ML estimates for materials that may not exist.

compound, symmetry, system, theory, remark, result
AsO3Sb, "P2_1/c, No. 14", -, ML-DFT-r2SCAN, -, CBM effective mass 1.1 m₀
B2Ni14Ta2TeTi(112) slab, "P-4m2, No. 115", -, an ML model of the study of adsorption in HSE06 (starting from r²SCAN+rVV10's structures), -, E_ads of CO (HSE06) -1.9 eV
"SrTi0.75Zr0.25O3/silver tantalate heterostructure, strained to Ba0.5Pb0.5TiO3 (001)", -, -, an ML model of a dielectric-dependent hybrid with spin–orbit coupling, this method failed a lab check, CBM of AgTaO3 relative to SrZr0.25Ti0.75O3 0.1 eV
Mg2O12PbSe4, "P2/m, No. 10", at 300 K, ML-r²SCAN+U, -, phonon thermal conductivity of the isotopically pure crystal 1.9 W m⁻¹ K⁻¹